Estimates for ideal, clean interfaces

Calculations on Ir(111) on NiSi(011) (MnP structure) with surrogate r2SCAN+rVV10 (remark: this method has passed no lab check, and failed one on pairs that react) yield a W_sep of 4.2 J/m2. Calculations on CdSb-type ZnAs(100)/spinel MgSc₂S₄(100) with surrogate r2SCAN+rVV10 yield a W_sep of 1.1 J/m2.